Estimates for ideal, clean interfaces

LiTl(100) (Pm-3m) on CoAl(100) (Pm-3m) was studied in estimated r²SCAN+rVV10, where its interfacial work of separation equals 2.92 J/m².

Within estimated r²SCAN+rVV10, Cr3C2(001) (Pnma) on Ni3C(11-23) (R-3c) is found to have an interfacial work of separation of 4.91 J/m².

Cu2HgSiTe4(001) (I-42m) on InGaAs2(001) (P-4m2) [zincblende (100)] was studied in estimated r²SCAN+rVV10, where its interfacial work of separation equals 0.89 J/m².

Within estimated r²SCAN+rVV10, the zircon-type HfSiO4(101)–Pb(001) interface (remark: this method failed a lab check: a work of adhesion's change between two substrates) is found to have an interfacial work of separation of 0.67 J/m².

I-42d AgAlTe2(110) on I4/mmm Rb2HgO2(110) was studied in estimated r²SCAN+rVV10, where its interfacial work of separation equals 0.32 J/m².

Mo5Ge3(110) (I4/mcm) on NbGe2(0001) (P6222) was studied in estimated r²SCAN+rVV10, where its interfacial work of separation equals 3.61 J/m².

Within estimated r²SCAN+rVV10, NdB6(111) (Pm-3m) on LaH2(110) (Fm-3m) is found to have an interfacial work of separation of 1.26 J/m².

CoSi(100) (P213) on RuTe2(100) (Pa-3) was studied in estimated r²SCAN+rVV10 (remark: this method failed a lab check: work of separation), where its interfacial work of separation equals 2 J/m².

La10Si8O3(10-10) (P6/mmm) on La4Ti3O12(01-12) (R-3) was studied in estimated r²SCAN+rVV10 (remark: this method failed a lab check: work of separation), where its interfacial work of separation equals 1.63 J/m².

PtTe(0001) (R-3m) on Ti2GaC(0001) (P63/mmc) was studied in estimated r²SCAN+rVV10, where its interfacial work of separation equals 2.75 J/m².

Within estimated r²SCAN+rVV10, Ta3S2(010) (Aem2) on V3B2(100) (P4/mbm) is found to have an interfacial work of separation of 2.07 J/m².

I4/m Ti4O5(100) on Fm-3m ThGe(100) was studied in estimated r²SCAN+rVV10, where its interfacial work of separation equals 1.94 J/m².

the rock salt-type NaCl(110)–TiN(001) interface was studied in estimated r²SCAN+rVV10 (remark: this method failed a lab check: a work of adhesion's change between two substrates), where its interfacial work of separation equals 0.43 J/m².

TaNi3(010) (Pmmn) on Co2FeAl(110) (Fm-3m) was studied in estimated r²SCAN+rVV10, where its interfacial work of separation equals 4.39 J/m².

Fm-3m Co2MnGa(110) on F-43m AlAs(110) was studied in estimated r²SCAN+rVV10 (remark: this method failed a lab check: work of separation), where its interfacial work of separation equals 2.31 J/m².

Within estimated r²SCAN+rVV10, P6/mmm YB2(10-11) on P63/mmc Ti3Al(0001) is found to have an interfacial work of separation of 3.45 J/m².